Learned estimates of DFT results for possibly hypothetical materials.

According to ML-r²SCAN+rVV10, a neutral selenium-site vacancy (V$_\text{Se}$) in In$_{2}$TeSe$_{4}$ (I4/m) (Se-rich) has a unrelaxed formation energy of 2.70 eV.

According to ML-r2SCAN meta-GGA, CaNb$_{2}$O$_{3}$(PO$_{4}$)$_{2}$ (C2/c) (300 K) has a median free path (heat carriers) of 13.6 nm.

At the ML-r2SCAN meta-GGA level, Mg$_{2}$Ag$_{10}$BAsIr$_{6}$Au (R$\bar{3}$) shows a mean interband ε2 from 800 to 2500 nm of 39.2.

At the ML-r2SCAN meta-GGA level, Ba$_{2}$Pb$_{3}$O$_{8}$ (R$\bar{3}$m) shows a total infrared intensity of 8548 km/mol.